Crystal & Space group & Case & Method & Remark & Result \\
\hline
BaSc2F8 & C2, monoclinic & - & ML-r2SCAN & - & hole mass 13.8 m_e \\
layered perovskite RbLaTa2O7 & - & (112) facet & ML-r2SCAN & - & ionization energy 5.87 eV \\
SrHf2N3 & P-3m1, trigonal & - & ML-r2SCAN & - & formation energy -1.75 eV/atom \\
Nd2Pb2O7 & Fd-3m, cubic & neutral lead vacancy (V_Pb), Pb-rich conditions & ML-r2SCAN & - & formation energy 7.46 eV \\
V3Cr3Ga2Si9O3 & F-43m, cubic & - & ML-r2SCAN & - & bulk modulus 157 GPa \\
AlNbO4 & Pbcn, orthorhombic & - & ML-HSE06 & - & electronic permittivity 4.71 \\
Sc3AuO6 & C2/m, monoclinic & (111) facet & ML-r2SCAN & - & ionization energy 6.36 eV \\
HfRu–Si(110) interface, with interfacial Ag & - & - & ML-r²SCAN with HSE06 band edges & this method failed a lab check & electron barrier 0.46 eV \\
Ba2YO3 & P-3m1, trigonal & (10-13) facet & ML-r2SCAN & - & work function 2.61 eV \\
HfMoO4 & I4_1/amd, tetragonal & (100) facet, from the bulk band edges & ML-HSE06 & - & ionization energy 6.81 eV \\
Mn2AuTe6 & Pnnm, orthorhombic & - & ML-r2SCAN & - & bulk modulus 39.1 GPa \\
amorphous 73.9Ta2O5-15.7TiO2-10.4SrO (mol%) & - & - & ML-r²SCAN+rVV10 & a learned potential made the glass & Young's modulus 90 GPa \\
9R-BaSiO3 & - & barium-site neodymium (Nd_Ba) & ML-DD-RSH-CAM & further charges may be stable; 4f levels left out & transition level above valence band (0/-1) 6.33 eV \\
Nb5V5As6P6 & Cmc2_1, orthorhombic & - & ML-r²SCAN+rVV10 & - & estimated band gap 0.00 eV \\
hexagonal ZnO(11-20) on top of cubic MgAg(100) & - & - & ML-r²SCAN+rVV10 & this method failed a lab check & work of separation 1.97 J/m² \\
amorphous 39SnO2-18.2La2O3-35.2SiO2-7.5Ga2O3 (mol%) & - & - & ML-r²SCAN+rVV10 & a learned potential made the glass & density 5.26 g/cm³ \\